Machine-learning estimates, not calculations

When Si on B's site next to Sr on B's site in h-BN in P63/mmc is calculated with surrogate HSE06 (remark: shallow levels aren't counted), the transition level above valence band (+2/+1) is 0.62 eV.

When a complex of C in place of one O atom and Zn on the Sn site in rutile SnO2 in P42/mnm is calculated with surrogate HSE06 (remark: shallow levels aren't counted), the ε(+4/+2) referenced to the valence band edge is 1.4 eV.